Rough figures, taken from calculations and perturbed at random.

The predicted electron barrier from Al0.4375Ga0.5625N into Al0.8125Ga0.1875N for the Al0.4375Ga0.5625N/Al0.8125Ga0.1875N heterojunction (substrate: AlN(0001)), using approximate HSE06+SOC, is about 0.58 eV.
With approximate r²SCAN+rVV10 with HSE06 band edges, the p-type barrier height for Fm-3m TbTe(100) on I4/mmm Ba2ZrS4(001) (remark: this method failed a lab check: a barrier's change between two metals on one substrate; 4f levels left out) is 1.66 eV.
Within the approximate r²SCAN approximation, the Gibbs free energy of grain boundary segregation for Pb in Co at 500 K takes the value -1.14 eV.
The value we adopt for the approximate HSE06 pairing energy for neutral pair from neutral constituents (positive if bound) of substitutional Mo on the In site next to substitutional Hf on the In site in cubic In2O3 is -0.41 eV.
The short answer is that the approximate HSE06 partition energy in In0.5Ga0.5As relative to InP for Cd_Ga or Cd_In at the In0.5Ga0.5As/InP(001) interface (1.43×10¹⁴ atoms/cm²) is about -0.28 eV.
Here the p-type barrier height for ML WSe2 on a W(110) electrode (remark: this method failed a lab check: a barrier's change between two contacts, against spectra) is given by approximate r²SCAN+rVV10 with HSE06 band edges as about 0.8 eV.
Approximate r²SCAN puts the upper-bound migration barrier for 3D percolation for In migration by the vacancy mechanism in Ga2O3 (C2/m, β-phase, on Ga's site, paired with a vacancy of Ga, charge -3) (remark: The r2SCAN search in the smaller supercell gave a path whose top lies 0.4 eV above this path's highest saddle in that same cell) at 2.24 eV.
Estimated pairing energy for (N_{O}-Va_{Al})^{+} from N_{O}^{+} + Va_{Al}^{0} (positive if bound) for a vacant Al site next to substitutional N on the O site in α-Al2O3 (R-3c, No. 167) (remark: N_O–v_Al(+1) can rearrange into a lower defect; N_O–v_Al can rearrange into a lower defect; v_Al can rearrange into a lower defect) (approximate PBE0): 5.05 eV.
The partition energy in In0.25Ga0.75As relative to GaAs for Cu_i at the In0.25Ga0.75As/GaAs(001) heterointerface (1.56×10¹⁴ atoms/cm²), according to approximate HSE06, is about -0.22 eV.
Within the approximate r²SCAN approximation, the E_mig for 3D diffusion for Zn migration by the interstitial mechanism in GaP (F-43m, zinc-blende, charge 0) takes the value 1.1 eV.
When a H interstitial next to a vacant O site in sinoite (Si2N2O) (remark: the atom fills the vacancy) is treated with approximate HSE06, the pairing energy for neutral pair from neutral constituents (positive if bound) is about 1.3 eV.
The approximate HSE06 number for the pairing energy for (F_{O}-F_{O})^{-} from F_{O}^{-} + F_{O}^{0} (positive if bound) of substitutional F on the O site next to substitutional F on the O site in bixbyite Sc2O3 is about 0.6 eV.
The pairing energy for (Si_{As}-Va_{B})^{0} from Si_{As}^{-} + Va_{B}^{0} + h⁺ (positive if bound) that approximate HSE06 assigns to a vacant B site next to substitutional Si on the As site in c-BAs is about 1.0 eV.
If approximate HSE06 is used for substitutional O on the N site next to substitutional C on the N site in α-GaN, the resulting pairing energy for neutral pair from neutral constituents (positive if bound) is 2.83 eV.
Approximate r²SCAN predicts the energy of segregation to the interface from within In0.5Al0.5As for F_i at the In0.5Al0.5As/InP(001) heterointerface (0.72×10¹⁴ atoms/cm²) to be -0.03 eV.
